Neural-network predictions for materials that may not exist:

crystal & space group & system & theory & remark & E(0/+) - E_VBM [eV] \\
\hline
Ag₂HfGeO₅ & Pbcn, orthorhombic & O-site vacancy & ML-DD-RSH-CAM & further charges may be stable & 2.37 \\
magnesium cadmium zinc arsenide (Mg₇Cd₃Zn₂As₈) & Pmm2, orthorhombic & As-site vacancy & ML-DFT-HSE06 & further charges may be stable & 0.91 \\
CuIn₂PS₂ & I4̄m2, tetragonal & In-on-Cu antisite defect & ML-r2SCAN with HSE06 band edges & further charges may be stable & 0.96 \\
barium magnesium phosphide (BaMg₂P₂) & P3̄m1, trigonal & Cu replacing Mg & ML-DFT-HSE06 & further charges may be stable & 0.09 \\
SrY2Si3O10 & P-1 & P on O's site & ML-r2SCAN with HSE06 band edges & further charges may be stable & 3.15 \\
indium sulfide (In₂S₃) & I4₁md, tetragonal & In interstitial & ML-r2SCAN+rVV10 with HSE06 band edges & further charges may be stable & 2.65 \\
CuP2 & P21/c & interstitial Cu & ML-DFT-HSE06 & further charges may be stable & 1.33 \\
LuTaO4 & Pbcn & interstitial Ta & ML-DD-RSH-CAM & further charges may be stable & 5.29 \\
Cd₂GeSiAs₄ & I4̄, tetragonal & Sb replacing Ge & ML-r2SCAN+rVV10 with HSE06 band edges & further charges may be stable & 0.99 \\
sodium aluminum niobium oxide (Na₂AlNbO₅) & P2/m, monoclinic & O-site vacancy & ML-DFT-HSE06 & further charges may be stable & 3.96 \\
NaBr·2H2O & P21/c & Cl on O's site & ML-r2SCAN with HSE06 band edges & further charges may be stable & 2.99 \\
Aurivillius-phase CaBi₂Ta₂O₉ & Cmc2₁, orthorhombic & Ti replacing Ta & ML-r2SCAN with HSE06 band edges & further charges may be stable & 0.70 \\
Ba2YSbO6 & Fm-3m & Te on Sb's site & ML-DFT-HSE06 & further charges may be stable & 4.14 \\
Te & P3₁21, trigonal & I at a substitutional site & ML-DFT-HSE06 & further charges may be stable & 0.61 \\
BAs & F4̄3m, cubic & Cu replacing B & ML-r2SCAN with HSE06 band edges & further charges may be stable & 0.20 \\
Cu2HgSiTe3Se & Cm & F on Se's site & ML-r2SCAN+rVV10 with HSE06 band edges & further charges may be stable & 0.73 \\
cadmium aluminum sulfide (CdAl₂S₄) & Fd3̄m, cubic & Eu replacing Cd & ML-r2SCAN with HSE06 band edges & further charges may be stable & 1.09 \\
bismuth iodide (BiI₃) & R3̄, rhombohedral & Sn replacing I & ML-r2SCAN+rVV10 with HSE06 band edges & further charges may be stable & 1.13 \\
beryllium cadmium telluride (BeCdTe₂) & P3m1, trigonal & Te interstitial & ML-DFT-HSE06 & further charges may be stable & 0.20 \\
YSeF & P2₁/m, monoclinic & I replacing Se & ML-DFT-HSE06 & further charges may be stable & 3.02 \\
hafnium sulfide (HfS₂) & Fd3̄m, cubic & Fe replacing Hf & ML-r2SCAN with HSE06 band edges & further charges may be stable & 0.38 \\
tin vanadium oxide (SnV₂O₅) & Pmmn, orthorhombic & O-site vacancy & ML-r2SCAN with HSE06 band edges & further charges may be stable & 1.33 \\
calcium iridium nitride (Ca₄IrN₄) & P2₁/c, monoclinic & Ta replacing Ir & ML-r2SCAN with HSE06 band edges & further charges may be stable & 0.79 \\
Ca4Ag2O7 & P21/c & Ag vacancy & ML-DFT-HSE06 & further charges may be stable & 1.10 \\